Calculated results with some random noise added

Crystal  Symmetry  System  Theory  Remark  Result
monoclinic HfO$_{2}$  P2$_{1}$/c  Ba substitutional on Hf next to a F substitutional on O (Ba$_\text{Hf}$–F$_\text{O}$)  approximate DFT-HSE06  -  complex binding energy (Ba$_\text{Hf}^{2-}$ + F$_\text{O}^{+}$ ⇌ (Ba$_\text{Hf}$–F$_\text{O}$)$^{-}$, positive if bound) 0.72 eV
alpha-Al$_{2}$O$_{3}$  R$\bar{3}$c  interstitial O next to interstitial O (O$_\text{i}$–O$_\text{i}$)  approximate DFT-HSE06  O_i–O_i(-4) may not be converged  complex binding energy (O$_\text{i}^{2-}$ + O$_\text{i}^{2-}$ ⇌ (O$_\text{i}$–O$_\text{i}$)$^{4-}$, positive if bound) -0.16 eV
A-La$_{2}$O$_{3}$  -  F substitutional on O next to a Zr substitutional on La (F$_\text{O}$–Zr$_\text{La}$)  approximate DFT-HSE06  a level of Zr_La(0) may be missing  complex binding energy (F$_\text{O}^{+}$ + Zr$_\text{La}^{0}$ ⇌ (F$_\text{O}$–Zr$_\text{La}$)$^{+}$, positive if bound) 0.14 eV
ordered Hf$_{0.5}$Zr$_{0.5}$O$_{2}$  Pc  Y substitutional on Zr next to an O vacancy (Y$_\text{Zr}$–V$_\text{O}$), ordered alloy  approximate DFT-HSE06  -  complex binding energy (Y$_\text{Zr}^{-}$ + V$_\text{O}^{2+}$ ⇌ (Y$_\text{Zr}$–V$_\text{O}$)$^{+}$, positive if bound) 0.91 eV
alpha-quartz SiO$_{2}$  P3$_{2}$21  F substitutional on O next to an O vacancy (F$_\text{O}$–V$_\text{O}$)  approximate DFT-HSE06  F_O–v_O(+3) may not be converged  complex binding energy (F$_\text{O}^{+}$ + V$_\text{O}^{2+}$ ⇌ (F$_\text{O}$–V$_\text{O}$)$^{3+}$, positive if bound) -0.67 eV
beta-Ga2O3  C2/m  Al on Ga's site next to Mg on Ga's site  approximate DFT-HSE06  -  complex binding energy (Al$_\text{Ga}^{0}$ + Mg$_\text{Ga}^{-}$ ⇌ (Al$_\text{Ga}$–Mg$_\text{Ga}$)$^{-}$, positive if bound) 0.1 eV
CdTe  -  Ga substitutional on Cd next to a Te vacancy (Ga$_\text{Cd}$–V$_\text{Te}$)  approximate DFT-HSE06  -  complex binding energy (Ga$_\text{Cd}^{+}$ + V$_\text{Te}^{2+}$ ⇌ (Ga$_\text{Cd}$–V$_\text{Te}$)$^{3+}$, positive if bound) -1.01 eV
rutile GeO$_{2}$  P4$_{2}$/mnm  N substitutional on O next to a H interstitial defect (N$_\text{O}$–H$_\text{i}$)  approximate DFT-HSE06  -  complex binding energy (N$_\text{O}^{-}$ + H$_\text{i}^{+}$ ⇌ (N$_\text{O}$–H$_\text{i}$)$^{0}$, positive if bound) 2.11 eV
2H-MoS2  P63/mmc  C on S's site next to C on S's site  approximate DFT-HSE06  -  complex binding energy (E$_{F}$ at the CBM, positive if bound) 0.58 eV
baddeleyite (ZrO$_{2}$)  -  N substitutional on O next to a Ta substitutional on Zr (N$_\text{O}$–Ta$_\text{Zr}$)  approximate DFT-HSE06  N_O–Ta_Zr(+8) may not be converged  complex binding energy (Fermi level at the host's own trapped hole's level, positive if bound) -1.26 eV
GaP  -  O substitutional on P next to a S substitutional on P (O$_\text{P}$–S$_\text{P}$)  approximate DFT-HSE06  -  complex binding energy (O$_\text{P}^{+}$ + S$_\text{P}^{+}$ ⇌ (O$_\text{P}$–S$_\text{P}$)$^{2+}$, positive if bound) -0.12 eV
Si  -  substitutional B impurity next to a substitutional Sn impurity (B$_\text{Si}$–Sn$_\text{Si}$)  approximate DFT-HSE06  -  complex binding energy (neutral pair from neutral constituents, positive if bound) 0.49 eV